{"formula": "1L-HfS2 supported on IrTe2", "xc": "ML-r²SCAN+rVV10 with HSE06 band edges", "remark": "this method failed a lab check", "n-type Schottky barrier height [eV]": 0.31}